crystal & space group & system & method & surface energy per unit area [J/m^2] \\
\hline
orthorhombic intermetallic Lu$_{2}$Hf$_{4}$Ga$_{3}$Bi$_{3}$ & Cmcm, #63 & (010) slab & ML-DFT (r2SCAN) & 0.4 \\
ThTi5N6 & C2/m & (10-1) surface & ML-DFT (r2SCAN) & 1.2 \\
Nb2BaAs & Cmcm & (113) surface & ML-DFT (r2SCAN) & 0.9 \\
tetragonal intermetallic NiIr$_{3}$Pt$_{2}$ & P4/mmm, #123 & (203) slab & ML-DFT (r2SCAN) & 2.2 \\
tetragonal HfC$_{2}$N$_{4}$ & P4$_{1}$22, #91 & (001) slab & ML-DFT (r2SCAN) & 0.6 \\
orthorhombic Cu$_{2}$AlGe$_{2}$As$_{3}$Se$_{2}$ & Imm2, #44 & (010) slab & ML-DFT (r2SCAN) & 0.4 \\
tetragonal intermetallic Ta$_{8}$Ru & I4/mmm, #139 & (102) slab & ML-DFT (r2SCAN) & 2.8 \\
tetragonal intermetallic Zr$_{2}$WPt & P4/mmm, #123 & (101) slab & ML-DFT (r2SCAN) & 2.2 \\
Cu7Au & Cmmm & (110) surface & ML-DFT (r2SCAN) & 1.5 \\
orthorhombic Mg$_{2}$Ga$_{2}$PN$_{5}$ & Pca2$_{1}$, #29 & (010) slab & ML-DFT (r2SCAN) & 1.6 \\
orthorhombic CsHgBiSe$_{3}$ (cesium mercury bismuth selenide) & Cmc2$_{1}$, #36 & (130) slab & ML-r2SCAN+rVV10 & 0.4 \\
orthorhombic BaHo$_{2}$PdO$_{5}$ (barium holmium palladium oxide) & Pnma, #62 & (210) slab & ML-DFT (r2SCAN) & 1.3 \\